ML estimates for real and hypothetical materials (not first-principles results):

1. amorphous Nd0.7Lu0.3O1.5 on GaN: ML-r2SCAN with hybrid band edges (remark: a learned potential made the glass; this method failed a lab check; 4f levels left out) conduction-edge offset (Nd0.7Lu0.3O1.5 relative to GaN) 1.37 eV
2. Y0.6Mg0.4O0.79N0.34 gate dielectric on InP: ML-r2SCAN with hybrid band edges (remark: a learned potential made the glass; this method failed a lab check) conduction-edge offset (Y0.6Mg0.4O0.79N0.34 relative to InP) 1.65 eV
3. amorphous La0.9Ge0.1O1.45 on 4H-SiC: ML-r2SCAN with hybrid band edges (remark: a learned potential made the glass; this method failed a lab check) conduction-edge offset (La0.9Ge0.1O1.45 relative to 4H-SiC) 0.25 eV
4. TiO1.71N0.19 gate dielectric on InGaP2: ML-r2SCAN with hybrid band edges (remark: a learned potential made the glass; this method failed a lab check) conduction-edge offset (Ti1O1.71N0.19 relative to InGaP2) 0.43 eV